## Ag2AsNaS4 (space group No. 121)
ML-DFT-r2SCAN results
me*: 0.3 mₑ

## Hf2TiV6Ge6O24 (space group P21/c)
ML-r2SCAN+U results
me*: 15 mₑ

## Br2H6N2Sr (space group No. 60)
ML-r2SCAN+rVV10 results
me*: 0.4 mₑ

## Ti4Ni4P10O41 (space group R-3)
ML-r2SCAN+U results
me*: 9 mₑ

## In2O6Ra3 (space group No. 139)
ML-HSE06 with spin-orbit coupling where it matters, over all directions results
me*: 0.3 mₑ

## CoH23C33N6O (space group No. 14)
ML-r2SCAN+rVV10 results
me*: 6 mₑ

## Ba8Cd3NiO20Zn4 (space group No. 148)
ML-DFT-r2SCAN results
me*: 6 mₑ

## BiBr6CsLi2 (space group No. 148)
ML-r2SCAN+rVV10 results
me*: 1.1 mₑ

## K3TlB6Xe4F38 (space group P-1)
ML-r2SCAN+rVV10 results
me*: 13 mₑ

## CoF3 (cobaltic fluoride) (space group No. 167)
ML-DFT-r2SCAN results
me*: 12 mₑ

## K2ScTe4U (space group No. 10)
ML-r2SCAN+rVV10 results
me*: 0.6 mₑ

## K3Na3Y6Hf2S16 (space group P21)
ML-r2SCAN+rVV10 results
me*: 0.9 mₑ

## Er2Se2Te (space group No. 71)
ML-HSE06 with spin-orbit coupling where it matters results
me*: 0.4 mₑ

## EuF38H28Na7 (space group No. 108)
ML-DFT-r2SCAN results
me*: 48 mₑ

## CuNOF4 (space group Cm)
ML-r2SCAN+rVV10 results
me*: 7 mₑ

## C4F2O2Rb (space group No. 13)
ML-DFT-r2SCAN results
me*: 3 mₑ